Estimates for ideal, clean interfaces

monoclinic AlNbO4(20-1) with an orthorhombic IrGe(011) overlayer by ML-r2SCAN+rVV10 (remark: this method failed a lab check: work of separation) -> work of separation W_sep 0.58 J/m2
cubic ZnTe(111)B with a cubic InP(111)B overlayer by ML-r2SCAN+rVV10 -> work of separation W_sep 0.72 J/m2
cubic TaC(100) with a trigonal Ti6O(0001) overlayer by ML-r2SCAN+rVV10 -> work of separation W_sep 3.87 J/m2
Cu(111)/ruthenium diboride-structured OsB2(110) by ML-r2SCAN+rVV10 (remark: this method has passed no lab check, and failed one on pairs that react) -> work of separation W_sep 3.38 J/m2
orthorhombic YSi(001) with a tetragonal Nb4O5(100) overlayer by ML-r2SCAN+rVV10 -> work of separation W_sep 2.39 J/m2
hexagonal TaB2(0001) with a tetragonal Pt3Ge(211) overlayer by ML-r2SCAN+rVV10 -> work of separation W_sep 4.92 J/m2
Ti(0001)/Ru-terminated caesium chloride-structured RuSi(111) by ML-r2SCAN+rVV10 (remark: this method has passed no lab check, and failed one on pairs that react) -> work of separation W_sep 5.08 J/m2
Pm-3m ThRh3(111) on I4/mcm Nb5Si3(101) by ML-r2SCAN+rVV10 -> work of separation W_sep 4.14 J/m2
tetragonal AgGaS2(101) with a monoclinic Sr2Ru3O10(10-1) overlayer by ML-r2SCAN+rVV10 (remark: this method failed a lab check: work of separation) -> work of separation W_sep 1.23 J/m2
Fm-3m Ag(111) on I-42m Zr3GeO8(001) by ML-r2SCAN+rVV10 (remark: this method failed a lab check: work of separation) -> work of separation W_sep 0.77 J/m2
tetragonal CoGa3(001) with a hexagonal VB2(10-12) overlayer by ML-r2SCAN+rVV10 -> work of separation W_sep 4.14 J/m2
cubic CdSe(110) with a body-centered cubic W(100) overlayer by ML-r2SCAN+rVV10 (remark: this method failed a lab check: work of separation) -> work of separation W_sep 2.28 J/m2
Pnma MoGe2(001) on P21/c ZrO2(11-1) by ML-r2SCAN+rVV10 (remark: this method failed a lab check: work of separation) -> work of separation W_sep 1.55 J/m2
monoclinic NdS2(100) with a hexagonal close-packed Lu(10-10) overlayer by ML-r2SCAN+rVV10 (remark: this method failed a lab check: work of separation) -> work of separation W_sep 2.05 J/m2
monoclinic Ba2Bi2O5(100) with a rhombohedral Y2C(0001) overlayer by ML-r2SCAN+rVV10 (remark: this method failed a lab check: work of separation) -> work of separation W_sep 3.19 J/m2
orthorhombic Sn2S3(001) with a β-Co(110) overlayer by ML-r2SCAN+rVV10 (remark: this method failed a lab check: work of separation) -> work of separation W_sep 2.07 J/m2